Estimates from a network trained on simulations for real and hypothetical materials

cubic Yb$_3$MnCr$_4$F$_{18}$ in Im$\bar{3}$m, No. 229 was studied in ML-r²SCAN, where its B equals 104 GPa. Within ML-r²SCAN, rhombohedral Ca$_2$Mg$_9$Al$_4$Zn$_3$ in R$\bar{3}$m, No. 166 is found to have a B of 48 GPa.